Neural-network predictions for known or invented materials (not calculations).

Calculations on Ca3Sc2TaN6 (#12) with ML-DFT-r2SCAN yield a bulk modulus K of 166 GPa.

Calculations on SiAs2Se5 (P21/c) with ML-DFT-r2SCAN yield an estimated band gap Eg of 1.78 eV.